Neural-network predictions for real and hypothetical materials (not calculations)

Q: What does ML-r²SCAN+rVV10 with HSE06 band edges give for Fm-3m ScN(100) on Fm-3m K2O(100), fit 2?
A: The VBO (film − the substrate) is -0.13 eV.

Q: What does ML-r²SCAN+rVV10 with HSE06 band edges give for CuPd(110) bonded to Li2O(110)?
A: The barrier height ΦBn is 3.97 eV.

Task: estimate the ML-r²SCAN+rVV10 result for Nb5Bi2Te2 (space group Pmna).
Answer: predicted energy band gap 0.00 eV

Q: What does ML-r²SCAN+rVV10 give for cubic Cu(111) covered by orthorhombic ZnAs(010), fit 3 (remark: this method failed a lab check)?
A: The work of separation is 1.79 J/m².

Q: What does an ML model of a dielectric-dependent hybrid+SOC give for the YLuO3/BiLu0.5Ga0.5O3 heterojunction, strained to PbHfO3 (001) (remark: this method failed a lab check)?
A: The CBO (second layer − the first layer) is -2.40 eV.

Task: estimate the ML-r2SCAN result for YCo2Te2 (space group P21/m, no. 11).
Answer: plasma energy 1.69 eV

Task: estimate the ML-r2SCAN result for NiSi on SiGe(001).
Answer: interfacial energy σ 1.39 J/m²

Q: What does ML-r²SCAN+rVV10 give for the (001) surface of In4Se3S3 (space group Pmc21)?
A: The surface energy γ is 0.33 J/m².

Q: What does ML-r²SCAN+rVV10 with HSE06 band edges give for orthorhombic Co2Si(100) deposited on cubic C(111) (remark: this method failed a lab check)?
A: The barrier height ΦBn is 4.31 eV.

Q: What does ML-r2SCAN give for RbNi12Be8CdAs4 (space group P21/m)?
A: The plasma energy is 3.10 eV.

Task: estimate the ML-HSE06+SOC result for the Ga0.0625In0.9375Sb/In0.5625Al0.3125Ga0.125Sb heterojunction, strained to In0.9375Ga0.0625Sb (001) (remark: this method failed a lab check).
Answer: CBO (second layer − the first layer) 0.30 eV

Q: What does ML-r²SCAN with HSE06 band edges give for a missing Ca atom in CaY2BeO5 (space group P21/c, no. 14) (defect formation energy minimized over growth conditions) (remark: further charges may be stable)?
A: The ΔHf (EF = E_VBM + Eg/2) is -0.15 eV.

Q: What does ML-r2SCAN give for a neutral missing Ir atom in Ca5Ir (space group Pnma, no. 62) (Ir-rich limit)?
A: The ΔEf is 1.60 eV.

Q: What does ML-r²SCAN+rVV10 give for YVSe2S2 (space group P-1, no. 2)?
A: The shear elastic modulus is 11.3 GPa.

Q: What does ML-r2SCAN give for Pt7Cu on AlGaN2(10-10)?
A: The interfacial energy σ is 1.52 J/m².

Q: What does ML-r2SCAN give for the (0001) MgTi6V2 surface (space group P31m, no. 157)?
A: The work function Φ is 3.73 eV.